CaPd4Sb2 (space group P42/mnm) | ML-r2SCAN | B/G 3.69